These calculated values have been blurred a little, so none is exact

{"compound": "monoclinic HfO2", "system": "nearest-neighbour pair of one Y atom in place of a host Hf atom and the Mg-on-Hf substitution", "method": "approximate HSE06", "remark": "the host may rearrange around Mg_Hf–Y_Hf(+1)", "transition level for +1/0 relative to the VBM [eV]": 0.7}